Source of all values: a machine-learned model estimating the named method's output, not calculations or measurements. Some random noise has been added.

In the ML-estimated r2SCAN description of the N-on-Si substitution in the interfacial region of Au2Ga (relaxed from COD 1510410)/Si(001) (remark: an idealized interface), the bulk-to-interface transfer energy (dopant energy at the best interface site minus that in the semiconductor) is about -1.9 eV.
For the neutral-pair binding energy for Ca on the Si sublattice as a nearest neighbour of an interstitial N atom in SiGe, ordered as zinc blende (the real alloy is random), the ML-estimated HSE06 value is 1.4 eV.
Entry for a substitutional Ga atom at the interface of Si(001) with an overlayer of Y5Ge3 (remark: an idealized interface): ML-estimated r2SCAN segregation energy (energy change on moving the dopant from inside the semiconductor to its most stable interface site) = about -1.4 eV.
For reference, the ML-estimated r2SCAN relaxed work of separation (cost per unit area of detaching the film, with the impurity on the more favourable face) for In(101)/orthorhombic perovskite-type YAlO3(100) with Si at an areal density of 7.9 nm^-2 between film and substrate (remark: not checked against measurements) is 0.9 J/m².
In ML-estimated r2SCAN+rVV10, the relaxed adhesion energy (work per area to split the interface, minimized over which surface keeps the impurity) associated with a layer of Zn(0001) on a substrate of SiO2(100) (rutile structure) with 1/2 ML of Al sandwiched between them (remark: this method failed a lab check: a work of adhesion's change between two substrates) is about 0.3 J/m2.
Entry for Sb on the Si sublattice at the interface of Rh2Ge on Si(001) (remark: an idealized interface): ML-estimated r2SCAN segregation energy (best interface site versus semiconductor bulk, negative values favour pile-up) = -1.25 eV.
The ML-estimated HSE06 value of the pair binding energy (energy of the isolated neutral defects minus that of the neutral pair) for an empty As lattice site in the first coordination shell of vanadium at an interstitial site in zinc-blende AlAs is 2.55 eV.
The ML-estimated HSE06 result for the neutral-state binding energy of a defect pair in SnO with the Zr_Sn substitutional defect next to the Co-on-Sn substitution is 0.4 eV.
We report the ML-estimated r2SCAN relaxed work of separation (impurity left on the energetically preferred surface) for an overlayer of Ir(001) on Ta2O5(110) (B-type pentoxide structure) with 4.1 atoms/nm² of O at the buried interface (remark: not checked against measurements) as 0.54 J/m².
For Te substituting for Si at the buried interface of AuGa2 (fluorite type)-covered SiGe(001) (remark: an idealized interface), ML-estimated r2SCAN gives the segregation energy per dopant atom as about -1.76 eV.
In the case of Cr occupying one Si site with an interstitial Fe atom as its nearest neighbour in ZrSiO4, the pair binding energy (energy of the isolated neutral defects minus that of the neutral pair) from ML-estimated HSE06 is 4.6 eV.
At the ML-estimated HSE06 level, the pairwise binding energy for a defect pair in Ge (Fd-3m) with a single Ga atom replacing Ge next to substitutional Mn on the Ge site (remark: all defects neutral) is -0.25 eV.
Estimated relaxed adhesion energy (work per area to split the interface, minimized over which surface keeps the impurity) for the Al3Sc(111)/ZrC(001) (rock salt structure) interface after the addition of H at a dose of 1.1e15 cm^-2 (remark: this method has passed no lab check, and failed one on pairs that react) (ML-estimated r2SCAN+rVV10): 1.17 J/m2.
